Estimates, from a fitted model

For each compound: ML-estimated bandgap [electron volts]; ML-estimated volume per atom [Å³/atom]
NdP0.3V0.7O4 | 3.48, 13.55
CdCo2O4 | 1.71, 10.40
AgAsS3 | 2.04, 21.7
Cu2SnAs2Se6 | 1.02, 23.9
MgSiSbP | 1.67, 24.5
Sr2MgSi2S6.6Te0.4 | 3.42, 23.8
YbAs2BiO8 | 3.45, 13.36
Si0.1B0.9 | 1.88, 8.54
CsZn0.25Cd0.75Sb | 0.65, 36.7
TaKH2O2 [C2/c] | 4.12, 13.10
Al0.77Mn0.23P | 1.44, 18.87
Ca3Cu2Cl1.8F0.2O4 [I4/mmm] | 1.48, 14.29
Nd3Mg0.5SiS6.94Se0.06 | 2.66, 22.1
ZrTeO5 | 3.76, 12.22
Hg3Sb2S2Cl8 | 3.36, 27.1
ZrSe0.6S1.4 | 1.51, 23.4
Sn3Ca4SrGe2O15 | 4.57, 12.23
Cs3Sb0.63Bi1.37Br9 | 2.43, 38.5
PbY0.7Gd0.3O2Cl | 3.55, 18.69
CdFe8Nd7O24 | 2.08, 11.94
TlSb2Se4Br [C2/m] | 1.28, 28.6
Sn0.28Ca0.72Se | 1.85, 26.6
SnAlCaH | 0.55, 20.8
Tb3EuK4SiS10 | 2.10, 25.8
DyIMnS2 | 2.45, 26.1
SnMgCs2O4 [I-42m] | 4.05, 19.22
SrNi3S4 | 0.58, 17.54
K2GeAu2Se4 | 2.22, 28.0
Ga2Ge0.94Sn0.06PbSe6 | 1.93, 26.2
AlN0.08P0.92 | 2.18, 19.48
Sr3Ge(BiSe4)2 | 0.93, 28.0
FeKCs2Cl6 | 2.22, 29.8